Estimates, from a fitted model

# ML-estimated band gap [eV]; ML-estimated volume per atom [Å³]; ML-estimated formation enthalpy [eV per atom]; ML-estimated Debye temperature [K]
Ta2K3Te11 = 0.89 34.3 -0.56 136
Cs2AgBi0.74Sb0.26Br6 = 2.14 36.1 -1.25 138
V3AlS9 = 0.72 19.19 -0.93 329
CuCd1.7Ba0.3InSe4 = 1.31 26.5 -0.71 195
Ba2H4Au6O13 = 2.12 14.20 -0.92 200
Li2Ga2SiO6 = 5.91 10.82 -2.58 562
CuCs2Cl2I2 = 1.70 37.3 -1.43 112
CsLaSe2 = 3.20 35.8 -2.03 188
Tl0.96C0.04ClO3 = 5.32 17.16 -0.33 166
ZnAsSeO = 2.35 20.7 -0.90 226
Ir7Cu4O12 = 1.20 11.76 -0.65 292
AlNd4SbS9 = 2.23 23.0 -1.84 277
TlCsSiS4 = 2.69 28.7 -0.89 154
LaAlH3Br3N2 = 4.62 18.99 -1.33 214
Dy3Ga0.9In0.1S6 = 2.77 22.4 -1.97 285
Cs2Sn0.51Pt0.49Br6 = 2.08 34.9 -1.33 112
Tl2ZnSn0.2Ge0.8S4 = 2.30 24.4 -0.57 183
EuAs2Se4 = 1.31 26.4 -0.74 181
Pd0.94Pt0.06Se2 = 0.55 20.9 -0.29 205
InAlS2 (No. 140) = 1.75 22.6 -0.99 277
Ag1.8H0.2GeO2 (No. 71) = 2.04 14.81 -0.88 245
HfS1.64O0.36 = 2.31 19.62 -2.14 259
Na3ZnGeBiSe6 = 1.60 25.0 -0.79 199
SnErO3 (No. 185) = 3.08 15.00 -2.87 349